# Surrogate-model predictions for possibly hypothetical materials (not first-principles results)

formula	symmetry	system	method	remark	result
cubic Pt(111)/tetragonal CuGaS2(110) interface	-	-	ML-r2SCAN+rVV10	this method failed a lab check	ideal work of separation 1.89 J/m²
CeVO4	No. 14	-	ML-r2SCAN+U	-	effective mass of holes 30.5 m0
Y6CoBi2	No. 44	-	ML-r2SCAN+rVV10	-	elastic shear modulus 33.6 GPa
non-crystalline 50.4La2O3·27.1SiO2·22.6SrO	-	-	ML-HSE06	a learned potential made the glass	estimated energy gap including band tails 4.94 eV
TiSi2(010) (Cmcm)/orthorhombic InGaN2(110) [wurtzite (10-10)] Schottky contact	-	-	ML-r2SCAN+rVV10 with HSE06 band edges	this method failed a lab check	electron Schottky barrier -0.32 eV
SiAs2	No. 55	Ge_{As}, under the most favorable growth conditions for the defect	ML-r2SCAN+rVV10 with HSE06 band edges	further charges may be stable	formation energy for EF in the middle of the band gap 0.60 eV
Cmmm BiTi8O7(010) on Fm-3m CaS(100)	-	-	ML-r2SCAN+rVV10 with HSE06 band edges	this method failed a lab check	electron Schottky barrier 0.77 eV
C4H4CuN3O3	No. 62	-	ML-r2SCAN+rVV10	-	enthalpy of formation -0.25 eV/atom
BaSrNdIrO6	P-1	-	ML-r²SCAN	-	enthalpy of formation -2.51 eV/atom
Ni3TiF4	P-43m	-	ML-r²SCAN	-	unscreened plasma frequency 1.37 eV
Ba2CaWO6	No. 87	H_{i}	ML-r2SCAN with HSE06 band edges	further charges may be stable	donor level (+/0) above Ev 3.78 eV
Sr3Zn4In2Si3	No. 20	-	ML-r²SCAN	-	enthalpy of formation -0.36 eV/atom
CuGaGeP3	No. 3	-	ML-r2SCAN+rVV10	-	bulk modulus B0 93 GPa
amorphous Si71Mn15Ta14 oxynitride with 30% N	-	-	ML-HSE06	a learned potential made the glass	estimated energy gap including band tails 3.49 eV
C10H6W2O4	No. 2	V_{H}	ML-r2SCAN+rVV10 with HSE06 band edges	further charges may be stable	acceptor level (0/-) above Ev 2.38 eV
Al0.3125Ga0.6875P/In0.125Ga0.875As0.4375P0.5625 heterojunction, pseudomorphic on GaP0.75Sb0.25(001)	-	-	ML-HSE06 + spin-orbit coupling	this method failed a lab check	barrier height for electrons going from Al0.3125Ga0.6875P to In0.125Ga0.875As0.4375P0.5625 0.25 eV
Al3AgSb2TeSe	No. 115	neutral V_{Sb}, Sb-rich	ML-r²SCAN	-	formation energy E_f 3.27 eV
Hf4N3S	No. 194	(10-10) face	ML-PBEsol	-	WF 3.06 eV
In4CdO9	P2/c	-	ML-r²SCAN	-	isotope-pure κph at T = 300 K, averaged over directions (BTE, r2SCAN) 3.7 W/m·K
Li3Nd3Mo2O12	No. 230	-	ML-r²SCAN	-	bulk modulus B0 132 GPa
cubic NbC(100)/trigonal BaSb2O6(10-12) interface	-	-	ML-r2SCAN+rVV10	this method failed a lab check	ideal work of separation 1.52 J/m²
Sr3TeSe2	No. 73	-	ML-r2SCAN and r2SCAN+rVV10	-	ε(0) 10.3
Ac3InSb4	No. 10	-	ML-r2SCAN+rVV10	-	estimated band gap 0.00 eV
CaPdGe3	Cmcm	-	ML-r²SCAN	-	enthalpy of formation -0.48 eV/atom
TaGe2 on α-Ga2O3(0001)	-	-	ML-r²SCAN	-	γ_int 1.03 J/m²
KNaLi2Se4	No. 29	-	ML-r2SCAN+rVV10	-	effective mass of holes 1.38 m0
Ba2GaCuGeSe3	C2/c	-	ML-r2SCAN and r2SCAN+rVV10	-	electronic part of the relative permittivity (εel) 8.4
In0.125Ga0.875As0.8125P0.1875/Al0.5625Ga0.4375As on GaAs(001)	-	-	ML-HSE06 + spin-orbit coupling	this method failed a lab check	barrier height for electrons going from In0.125Ga0.875As0.8125P0.1875 to Al0.5625Ga0.4375As 0.37 eV
CsFe2S3	No. 63	-	ML-r2SCAN+rVV10	without LO-TO splitting	maximum zone-center phonon frequency (no LO-TO splitting) 406 cm^-1
Sr2GeO4	No. 70	-	ML-r²SCAN	-	electronic part of the relative permittivity (εel) 3.03
MgGa3O8	No. 14	-	ML-r²SCAN	-	enthalpy of formation -1.63 eV/atom
K3TaTe2Se2	Pnma	(010) surface	ML-r2SCAN+rVV10	-	valence band maximum below the vacuum level 4.34 eV